Estimated by a model fitted to DFT

Compound; Case; Method; Result
polar orthorhombic HfO2; nearest-neighbor pair of Ni replacing a Hf atom and C at an O site; ML-predicted HSE06; binding energy (positive if they attract) (C_O(0) + Ni_Hf(-2) → C_O–Ni_Hf(-2)) 1.3 eV
4H-SiC; complex of O substituting for C and a Pd_C substitution; ML-HSE06; pair binding energy (O_C(0) + Pd_C(-1) → O_C–Pd_C(-1)) 1.7 eV
silicon; complex of Ag replacing a Si atom and a Cl_i interstitial; estimated HSE06; binding energy in the neutral charge state 1.56 eV